Properties predicted by machine learning for known or invented materials (not first-principles results)

Pbca HfO2(011) on Pca21 HfO2(210)
functional: ML-r²SCAN+rVV10
interface dipole potential step ΔV: -0.29 eV

ZnSiAs₂(100) with a CuAu₃(100) overlayer
functional: ML-r²SCAN+rVV10
interface dipole potential step ΔV: 0.09 eV

NaBr(100) with a RbYS₂(112̄0) overlayer
functional: ML-r²SCAN+rVV10
interface dipole potential step ΔV: -0.26 eV

As₂Se₃(010) with a CdP₂(100) overlayer
functional: ML-r²SCAN+rVV10
interface dipole potential step ΔV: 0.03 eV

ZnGeP₂(110) with a ScB₂(112̄0) overlayer
functional: ML-r²SCAN+rVV10
interface dipole potential step ΔV: -1.15 eV

SrSe(100) with a MgBr₂(0001) overlayer
functional: ML-r²SCAN+rVV10
interface dipole potential step ΔV: -0.19 eV

AlP(100) with a Ba₂OTe(001) overlayer
functional: ML-r²SCAN+rVV10
interface dipole potential step ΔV: -1.68 eV

P-3m1 ZrSe2(0001) on P-4m2 HgCdTe2(100) [zincblende (110)]
functional: ML-r²SCAN+rVV10
interface dipole potential step ΔV: 0.31 eV

SiO₂(001) (P4₁2₁2) with a Ca₂V₂O₇(100) overlayer
functional: ML-r²SCAN+rVV10
interface dipole potential step ΔV: -2.37 eV

Fm-3m TiN(100) on Pnma LaScO3(111)
functional: ML-r²SCAN+rVV10
interface dipole potential step ΔV: 1.15 eV

MgRh₂O₄(110) with a HfB₂(101̄1) overlayer
functional: ML-r²SCAN+rVV10
interface dipole potential step ΔV: -0.31 eV

CsPbCl₃(100) with a Zr₃GeO₈(101) overlayer
functional: ML-r²SCAN+rVV10
interface dipole potential step ΔV: -0.35 eV

NiPS₃(001) with a NiB(010) overlayer
functional: ML-r²SCAN+rVV10
interface dipole potential step ΔV: 0.31 eV

InAs(110) with a LaMg₃(111) overlayer
functional: ML-r²SCAN+rVV10
interface dipole potential step ΔV: -1.42 eV

PbZrO₃(100) with an AlGaAs₂(112) [zincblende (110)] overlayer, coincidence cell 2
functional: ML-r²SCAN+rVV10
interface dipole potential step ΔV: 0.83 eV

Si(100) with a RbCaF₃(100) overlayer
functional: ML-r²SCAN+rVV10
interface dipole potential step ΔV: -2.58 eV